triclinic Fe5ErSiGeB4 [P1, triclinic] by ML-r²SCAN => ωp 1.64 eV
tetragonal Zr2CaON2 [P4/nmm, tetragonal] by ML-r²SCAN => ωp 5.02 eV
hexagonal InNb6Ca [P-6m2, hexagonal] by ML-r²SCAN => ωp 3.12 eV
LaPdCu [Cmcm] by ML-r²SCAN => ωp 3.94 eV